Output of a DFT surrogate for materials that may not exist (not first-principles results):

At the ML-r²SCAN level, Mn2Pt6Au (Fmmm) shows an E_f of -0.4 eV atom⁻¹.